1. junction between β-Al0.25In0.25Ga1.5O3 and β-(AlxGa1−x)2O3 (x = 0.25) grown on β-Al1.5Ga0.5O3(−201): an ML model of a dielectric-dependent hybrid with spin–orbit coupling (remark: this method failed a lab check) valence band lineup (first layer measured from the second layer) 0.2 eV
2. junction between Si1−xGex (x = 0.5) and Si1−xSnx (x = 0.71875) grown on Si0.75Ge0.25(001): ML-HSE06 with spin–orbit coupling (remark: this method failed a lab check) valence band lineup (first layer measured from the second layer) -0.7 eV
3. junction between Al0.6875Ga0.3125As0.9375Sb0.0625 and Al0.3125Ga0.6875As0.6875P0.3125 grown on GaAs(001): ML-HSE06 with spin–orbit coupling (remark: this method failed a lab check) valence band lineup (first layer measured from the second layer) 0.0 eV
4. Ba3Pm2EuAl8Pt7 (Cm), neutral Pt vacancy, Pt-rich: ML-r²SCAN E_f 2.9 eV
5. BrNaO3(010) (Pnma, orthorhombic): ML-r²SCAN γ_surf 0.3 J/m²
6. IrLa2O5 (Pbam, orthorhombic): ML-r2SCAN+rVV10 formation enthalpy -2.7 eV atom⁻¹
7. O6SnVY2 (P21/c, monoclinic): ML-HSE06 predicted band gap 2.3 eV
8. amorphous lanthanum aluminum zirconium oxynitride (Al/(La+Al+Zr) = 0.36, Zr/(La+Al+Zr) = 0.14, N/(N+O) = 0.16): ML-r²SCAN (remark: a learned potential made the glass) εs 20